Values estimated by a neural network for possibly hypothetical materials

When arsenic (As) (Cmc21) is calculated with ML-HSEsol (remark: without LO-TO splitting), the highest Γ-point phonon frequency is 285 cm-1.

We ran ML-HSE06 hybrid DFT on FrNdCdPo2Te (Cmcm) (remark: 4f levels left out) and found that its predicted E_gap is 1.75 eV.

We ran ML-r²SCAN+rVV10 on P-421c Pd4Se(110) on F-43m AlAs(110), fit 3 (remark: this method failed a lab check) and found that its work of separation is 2.48 J/m².

When the (001) facet of CaAs (Cmcm) is calculated with ML-r2SCAN meta-GGA, the E_vac − EF is 3.58 eV.

When BiAsS3 (C2/m) is calculated with ML-r²SCAN+rVV10, the predicted E_gap is 0.96 eV.

We ran ML-HSE06 hybrid DFT on a Sr atom occupying an Ag lattice site in AgZn3GaS5 (P1) (remark: further charges may be stable) and found that its (0/−) level relative to the valence band maximum is 2.87 eV.

We ran ML-r²SCAN with HSE06 band edges on Ti on the As site in GaTiAsO6 (P42nm) (in the growth that favours it most) (remark: further charges may be stable) and found that its formation energy with the Fermi level at midgap is 0.54 eV.

When the (100) facet of ordered Hg0.2Cd0.8Te (I-4m2) is calculated with ML-r²SCAN+rVV10, the surface energy is 0.34 J/m².

When a Se atom occupying a S lattice site in RuPS (P21/c) (in the growth that favours it most) is calculated with ML-r²SCAN with HSE06 band edges (remark: further charges may be stable), the formation energy with the Fermi level at midgap is 0.32 eV.

We ran ML-r²SCAN+rVV10 with HSE06 band edges on Ag(111) on Bi2O3(−101) (bismite structure) and found that its electron barrier height is 1.54 eV.

When the (10-10) facet of BaMgAgPtPb2 (P63/mmc) is calculated with ML-r2SCAN meta-GGA, the E_vac − EF is 3.02 eV.

We ran ML-r²SCAN+rVV10 with HSE06 band edges on monolayer PdSe2 on Os(0001) (remark: this method failed a lab check) and found that its electron barrier height is 1.10 eV.

We ran ML-r²SCAN with HSE06 band edges on a Sc atom occupying an O lattice site in high-temperature monoclinic bismuth orthophosphate (in the growth that favours it most) (remark: further charges may be stable) and found that its formation energy with the Fermi level at midgap is 4.13 eV.

When Lu2Mo3O7 (Cm) is calculated with ML-r2SCAN meta-GGA, the E_form is -2.60 eV/atom.

When ZnPdSe2 (P42/mmc) is calculated with ML-B3LYP (remark: without LO-TO splitting), the highest Γ-point phonon frequency is 262 cm-1.

When amorphous Sb21Ga3Se76 is calculated with ML-HSE06 hybrid DFT (remark: a learned potential made the glass), the predicted bandgap without tail states is 1.47 eV.